* c-BN(001)/Au3In interface: ML-r2SCAN specific interface energy γi 4.81 J m-2